Nominal ML-estimated highest phonon frequency of RbZnSBrO$_{4}$: 1288 cm⁻¹
Nominal ML-estimated highest phonon frequency of KCr(SiO$_{3}$)$_{2}$: 1056 cm⁻¹